1. amorphous S56Ge26As18: ML-r2SCAN+D3 (remark: a learned potential made the glass) formation energy per atom -0.2 eV/atom
2. Sr7MgTa16O48 [Cm]: ML-B3LYP high-frequency dielectric constant 3.6
3. BaAg2SnOS3 [P1], Ag vacancy: ML-HSE06 (remark: further charges may be stable) acceptor ionization energy (0/-1) 0.1 eV
4. Sr3MnO5 [No. 139]: ML-r2SCAN orientation-averaged linear expansion coefficient α(300 K) 11 ppm/°C